{"formula": "La4IrAu intermetallic", "sg": "C2/c, no. 15", "xc": "ML-r2SCAN meta-GGA", "D(EF) [per eV per atom]": 1.00}
{"formula": "BaZn8P2", "sg": "C2/m", "xc": "ML-r2SCAN meta-GGA", "D(EF) [per eV per atom]": 0.219}
{"formula": "Cu2Te6Mo2Ir3O", "sg": "Fd-3m, no. 227", "xc": "ML-r2SCAN meta-GGA", "D(EF) [per eV per atom]": 0.364}
{"formula": "CaPd3PtPb intermetallic", "sg": "P-31m, no. 162", "xc": "ML-r2SCAN meta-GGA", "D(EF) [per eV per atom]": 0.408}